# Approximate values from a learned model for known or invented materials (not simulated directly)

* GaAl2Ac3Te9 (No. 9): ML-r²SCAN+rVV10 (remark: without LO-TO splitting) highest optical phonon frequency at Γ 335 1/cm
* NbCrCdSrO6 (No. 2): ML-r²SCAN+U (remark: without LO-TO splitting) highest optical phonon frequency at Γ 814 1/cm
* ordered Mg0.5Cd0.25Zn0.25Se (No. 121): ML-r²SCAN+rVV10 (remark: without LO-TO splitting) highest optical phonon frequency at Γ 294 1/cm
* Hg2WO4 (mercury(I) tungstate) (No. 15): ML-r²SCAN+rVV10 (remark: without LO-TO splitting) highest optical phonon frequency at Γ 906 1/cm
* AlPtRh2 (No. 225): ML-r2SCAN (remark: without LO-TO splitting) highest optical phonon frequency at Γ 281 1/cm
* BaAl2O4 (barium aluminum oxide) (No. 14): ML-r2SCAN (remark: without LO-TO splitting) highest optical phonon frequency at Γ 909 1/cm
* In5Ti5Y2B3 (No. 187): ML-r2SCAN (remark: without LO-TO splitting) highest optical phonon frequency at Γ 606 1/cm
* Ca5As4P4 (No. 12): ML-r²SCAN+rVV10 (remark: without LO-TO splitting) highest optical phonon frequency at Γ 447 1/cm
* IrGd2B2O8 (No. 60): ML-r2SCAN (remark: without LO-TO splitting) highest optical phonon frequency at Γ 1137 1/cm
* Li7I4Cl3 (No. 186): ML-r2SCAN (remark: without LO-TO splitting) highest optical phonon frequency at Γ 413 1/cm
* ordered Sc0.4Ga0.6N (No. 31): ML-r2SCAN (remark: without LO-TO splitting) highest optical phonon frequency at Γ 737 1/cm
* RuHfCu2S5 (No. 31): ML-r²SCAN+rVV10 (remark: without LO-TO splitting) highest optical phonon frequency at Γ 410 1/cm